Calculated results with some random noise added

Within approximate HSE06, Al on Y's site next to a vacancy of Y in cubic Y2O3 [Ia-3] (remark: the host may rearrange around Al_Y–v_Y(-1)) is found to have a charge-state transition level (−/3−) referenced to the VBM of 1.75 eV. The Ge(Si)–N(O) center in α-quartz SiO2 was studied in approximate HSE06, where its charge-state transition level (+/0) referenced to the VBM equals 0.7 eV. The point defect V(C) in 4H-SiC was studied in approximate HSE06, where its charge-state transition level (2+/+) referenced to the VBM equals 1.85 eV. Within approximate HSE06, the B(Be)–B(Be) center in wurtzite BeO is found to have an association energy (neutral pair from neutral constituents, energy cost of separating the pair) of 3.22 eV. Within approximate r2SCAN, interstitial As (As(i)) diffusion in β-Ga2O3 (triply positive) is found to have a migration barrier Em in the [0 1 0] direction of 1.2 eV. Within approximate HSE06, the Nb(Zr)–Sc(Zr) center in monoclinic ZrO2 is found to have an association energy ((Nb(Zr)-Sc(Zr))× from Nb(Zr)• + Sc(Zr)′, energy cost of separating the pair) of 0.28 eV. Interstitial As (As(i)) diffusion in rock-salt MgO (singly negative) was studied in approximate r2SCAN, where its energy barrier for three-dimensional migration equals 0.99 eV. The Ge(Al)–Zn(Al) center in α-Al2O3 was studied in approximate HSE06, where its charge-state transition level (0/2−) referenced to the VBM equals 6.07 eV. The Se(As)–Se(As) center in zinc-blende GaAs [#216] was studied in approximate HSE06, where its association energy (neutral pair from neutral constituents, energy cost of separating the pair) equals 0.13 eV. The O(P)–V(Ga) center in zinc-blende GaP was studied in approximate HSE06, where its charge-state transition level (−/2−) referenced to the VBM equals 0.63 eV. Within approximate HSE06, the Sc(Hf)–Sn(Hf) center in monoclinic HfO2 [#14] is found to have an association energy ((Sc(Hf)-Sn(Hf))′′′ from Sc(Hf)′ + Sn(Hf)′′, energy cost of separating the pair) of -0.12 eV. The C(B)–O(N) center in h-BN [#194] was studied in approximate HSE06, where its charge-state transition level (0/−) under the CBM equals 1.28 eV. The Al(Si)–C(i) center in diamond cubic Si was studied in approximate HSE06 (remark: Al_Si–C_i can rearrange into a lower defect), where its charge-state transition level (0/−) referenced to the VBM equals 0.56 eV. The Be(Al)–Zn(Al) center in wurtzite AlN was studied in approximate HSE06, where its association energy (neutral pair from neutral constituents, energy cost of separating the pair) equals 0.01 eV. The Ca(Ga)–Ge(Ga) center in hexagonal GaN was studied in approximate HSE06, where its association energy (n-type limit, EF = Ec, energy cost of separating the pair) equals 0.6 eV. Within approximate HSE06, F on O's site next to N on O's site in rutile SnO2 [P42/mnm] is found to have a charge-state transition level (+/0) referenced to the VBM of 1.74 eV. Within approximate HSE06, the P(Ge)–Si(Ge) center in alpha-quartz GeO2 [#152] is found to have an association energy (neutral pair from neutral constituents, energy cost of separating the pair) of -0.52 eV. Within approximate HSE06, the Mg(In)–N(O) center in cubic In2O3 (remark: the host may rearrange around Mg_In–N_O(+4)) is found to have an association energy ((Mg(In)-N(O))•••• from Mg(In)× + N(O)••••, energy cost of separating the pair) of 2.52 eV. Within approximate HSE06, the C(Ge)–V(Ge) center in Ge-I is found to have a charge-state transition level (−/2−) referenced to the VBM of 0.46 eV. Within approximate HSE06, interstitial Ta (Ta(i)) diffusion in orthorhombic YF3 (net charge +5) (remark: The lowest form's or the saddle's largest moves, in the smaller cell and then in HSE06, add up to over 0.8 Å, so HSE06's value is less sure) is found to have a migration barrier Em in the [0 1 0] direction of 1.33 eV. The Ta(Hf)–V(Hf) center in ordered Hf0.5Zr0.5O2 [#7] (ordered mixed crystal) was studied in approximate HSE06 (remark: Ta_Hf–v_Hf(-4) may not be converged), where its charge-state transition level (3−/4−) referenced to the VBM equals 5.31 eV. Within approximate HSE06, the N(O)–Y(Zr) center in zircon (ZrSiO4) is found to have an association energy ((N(O)-Y(Zr))× from N(O)• + Y(Zr)′, energy cost of separating the pair) of 0.18 eV. Within approximate r2SCAN, Li migration by the vacancy mechanism in ZnS [F-43m] (zinc-blende, on Zn's site, paired with a vacancy of Zn, charge -3) (remark: The guest and the vacancy have formal charges of one sign, so they may repel, and be kept together only by the definition) is found to have an energy barrier for three-dimensional migration of 1.13 eV. Within approximate r2SCAN, interstitial Pd (Pd(i)) diffusion in hexagonal La2O3 (net charge 0) is found to have a ΔEm for migration in the (0 0 1) plane of 0.25 eV.